Fe2Cr3 in #164 by ML-r2SCAN+rVV10 -> heat of formation 0.2 eV atom⁻¹